{"formula": "barium tartrate", "sg": "No. 2", "xc": "ML-r2SCAN meta-GGA", "κL (avg., isotopically pure, 300 K, r2SCAN-BTE) [W/m-K]": 1.5}
{"formula": "Ba2Sr3U3NiO15", "sg": "R3m", "case": "at 300 K", "xc": "ML-r2SCAN+U", "phonon thermal conductivity of the isotopically pure crystal [W/m-K]": 1.7}
{"formula": "CdDy₂Te₄", "sg": "No. 227", "xc": "ML-r2SCAN+rVV10", "κL (avg., isotopically pure, 300 K, r2SCAN-BTE) [W/m-K]": 2.3}
{"formula": "MgRaSbF", "sg": "No. 129", "xc": "ML-r2SCAN meta-GGA", "κL (avg., isotopically pure, 300 K, r2SCAN-BTE) [W/m-K]": 4}